Sc2ZrNi3 (space group Pbcn) | ML-r2SCAN | ρλ: 14.4 ×10⁻¹⁶ Ω m²
Ni2PtS6 (space group C2/m) | ML-r2SCAN+rVV10 | energy separation to the next conduction band: 0.31 eV
NdLa3S6 (space group P21/m), at 300 K | ML-r2SCAN | cutoff frequency for 50% of the phonon heat transport: 41.1 cm⁻¹
HgGaS2 (space group P-4m2), Ga_Hg, in the growth that favours it most | ML-r2SCAN with HSE06 band edges (remark: further charges may be stable) | defect formation energy of the +2 charge state for E_F at the valence band edge: -0.37 eV
Cu (111) bonded to polar orthorhombic hafnia-type ZrO2 (100) | ML-r2SCAN+rVV10 (remark: this method failed a lab check) | work of adhesion (limited to the metal's work of cohesion): 0.96 J/m2
Fr2LiSrBr5 (space group Cmc2_1) | ML-r2SCAN | band gap E_g neglecting spin-orbit coupling (r2SCAN): 4.68 eV
Mn(TeO4)F (space group P-1) | ML-r2SCAN+U | splitting between the top valence band and the next same-spin band: 0.214 eV
Sr4Au3Ge (space group I4/mmm) | ML-r2SCAN | imaginary part of the interband dielectric function at 1.25 eV: 22.0
Al (001) bonded to Mo2C (111) | ML-r2SCAN+rVV10 (remark: this method failed a lab check) | work of adhesion (limited to the metal's work of cohesion): 2.39 J/m2
NaMnInBr4 (space group P21/m) | ML-r2SCAN+U+rVV10 | splitting between the top valence band and the next same-spin band: 0.025 eV
Ta(SO4)F (space group P-1) | ML-r2SCAN+U | vibrational contribution to the free energy at 298 K: 50 meV atom⁻¹
Sr4Rh2SnO9 (space group P321) | ML-r2SCAN | energy separation between the two highest valence bands: 0.000 eV
Mg6AuIn (space group P4/mmm) | ML-r2SCAN | imaginary part of the interband dielectric function at 5 eV: 1.54
ScFe4Zr6 (space group I-42m) | ML-r2SCAN | atomic volume: 18.8 Å³/atom
Y3AlO6 (space group Immm), interstitial Y | ML-DD-RSH-CAM (remark: further charges may be stable) | (+/0) thermodynamic transition level below the conduction band edge: 1.03 eV
Ba2VGa (space group C2221) | ML-r2SCAN | ρλ: 69 ×10⁻¹⁶ Ω m²
Lu2FeCo2 (space group Immm) | ML-r2SCAN | imaginary part of the interband dielectric function at 1.25 eV: 31.7
Ca2HfRh3 (space group P4/mmm) | ML-r2SCAN | reflectance at 550 nm: 47.9 %
HfAl6O11 (space group I-4m2) | ML-r2SCAN | highest polar LO phonon frequency: 906 cm⁻¹
Lu(OH)2Cl (space group P21/m) | ML-r2SCAN+rVV10 shifted to the HSE06 gap | η_max of an ideal 0.5 μm thick solar cell (direct transitions only): 0.0 %
Ti4BN2 (space group Cmcm) | ML-r2SCAN | 700–1350 nm absorption cross section per volume of a sphere in water in the small-particle limit: 5.17 μm²/μm³
ScMgAgAl (space group F-43m) | ML-r2SCAN | reflectivity at the dip: 41.1 %
C26H32Cl2N4NiO2 (space group P-1) | ML-r2SCAN+rVV10 | splitting between the top valence band and the next same-spin band: 0.228 eV
SrScAgTe2Se (space group Cmcm) | ML-r2SCAN+rVV10 and r2SCAN | electron polaron binding energy E_p: 30 meV